Learned estimates of DFT results for possibly hypothetical materials:

Cu2CeAl in Fm-3m, cubic, (110)-oriented surface by ML-DFT (r2SCAN) -> meta-GGA (r2SCAN) adsorption energy for *Cl -2.7 eV